Machine-learning estimates, not calculations

Compound & Method & Remark & Interfacial work of separation [J m⁻²] \\
\hline
VTc(100) deposited on ZnIn$_2$Te$_4$(100) & surrogate r2SCAN+rVV10 & this method failed a lab check: work of separation & 2.5 \\
Ti$_3$AlN(110) deposited on LaCuO$_2$(01$\bar{1}$2) & surrogate r2SCAN+rVV10 & this method failed a lab check: work of separation & 2.5 \\